Estimated by a model fitted to DFT

Compound	Space group	Case	Theory	Remark	Result
wurtzite BeO	P63mc	Li on Be's site next to Y on Be's site	ML-predicted HSE06	-	binding energy E$_{b}$ for (Li$_{Be}$-Y$_{Be}$)′′ formed from Li$_{Be}$′ + Y$_{Be}$′ (isolated defects minus complex) -0.09 eV
diamond cubic Si	Fd-3m	interstitial Mn next to interstitial Mn	estimated HSE06	-	binding energy E$_{b}$ for (Mn$_{i}$-Mn$_{i}$)$^{•}$ formed from Mn$_{i}^{×}$ + Mn$_{i}^{•}$ (isolated defects minus complex) 1.04 eV
α-quartz SiO2	P3221	As on O's site next to B on Si's site	estimated HSE06	-	binding energy E$_{b}$ for neutral pair from neutral constituents (isolated defects minus complex) 3.8 eV
4H-SiC	P6$_{3}$mc, #186	(Co$_{C}$ + Li$_{C}$) complex	ML-estimated HSE06	-	binding energy E$_{b}$ for (Co$_{C}$-Li$_{C}$)$^{×}$ formed from Co$_{C}^{×}$ + Li$_{C}^{×}$ (isolated defects minus complex) 2.31 eV
monoclinic HfO$_{2}$	P2$_{1}$/c, #14	(Ba$_{Hf}$ + N$_{i}$) complex	surrogate HSE06	-	binding energy E$_{b}$ for (Ba$_{Hf}$-N$_{i}$)$^{•}$ formed from Ba$_{Hf}$′ + N$_{i}^{••}$ (isolated defects minus complex) 1.99 eV
zinc-blende GaAs	F-43m	Ga on As's site next to interstitial K	ML-predicted HSE06	-	binding energy E$_{b}$ for (Ga$_{As}$-K$_{i}$)$^{•}$ formed from Ga$_{As}^{×}$ + K$_{i}^{•}$ (isolated defects minus complex) 0.32 eV
SrTiO3	I4/mcm	Zr migration by the interstitial mechanism, tetragonal, charge +2	estimated r2SCAN	-	migration barrier 1.89 eV
wurtzite AlN	P63mc	Mn on Al's site next to P on N's site	estimated HSE06	-	binding energy E$_{b}$ for E$_{F}$ at the CBM (isolated defects minus complex) 0.28 eV
Si$_{2}$N$_{2}$O	Cmc2$_{1}$, #36	(As$_{O}$ + Cl$_{N}$) complex	ML-HSE06	-	binding energy E$_{b}$ for (As$_{O}$-Cl$_{N}$)$^{•••}$ formed from As$_{O}^{•}$ + Cl$_{N}^{••}$ (isolated defects minus complex) -0.7 eV
cubic ZnTe	-	(Cd$_{Zn}$ + Si$_{Zn}$) complex	ML-estimated HSE06	-	binding energy E$_{b}$ for (Cd$_{Zn}$-Si$_{Zn}$)$^{••}$ formed from Cd$_{Zn}^{×}$ + Si$_{Zn}^{••}$ (isolated defects minus complex) 0.14 eV
rhombohedral YOF	-	Sb hopping between interstitial positions, 1- charge state	estimated r2SCAN	-	migration barrier 1.14 eV
ZB InP	-	(Lu$_{In}$ + Mo$_{In}$) complex	surrogate HSE06	shallow levels aren't counted	(3+/2+) charge transition level above the VBM 0.18 eV
zircon-type HfSiO$_{4}$	-	(Cd$_{Si}$ + Si$_{Hf}$) complex	ML-HSE06	shallow levels aren't counted	acceptor ionization energy (0/1-) 1.51 eV
CaF2	Fm-3m	Ba on Ca's site next to In on Ca's site	ML-predicted HSE06	-	binding energy E$_{b}$ for (Ba$_{Ca}$-In$_{Ca}$)$^{•}$ formed from Ba$_{Ca}^{×}$ + In$_{Ca}^{•}$ (isolated defects minus complex) 0.18 eV
InGaZnO$_{4}$	P2/m, #10	(Al$_{Ga}$ + P$_{O}$) complex, ordered alloy	ML-HSE06	-	binding energy E$_{b}$ for (Al$_{Ga}$-P$_{O}$)$^{•}$ formed from Al$_{Ga}^{×}$ + P$_{O}^{•}$ (isolated defects minus complex) 0.08 eV
theta-Al$_{2}$O$_{3}$	-	(Ni$_{Al}$ + W$_{Al}$) complex	ML-predicted HSE06	-	binding energy E$_{b}$ for (Ni$_{Al}$-W$_{Al}$)′ formed from Ni$_{Al}$′ + W$_{Al}^{×}$ (isolated defects minus complex) 0.25 eV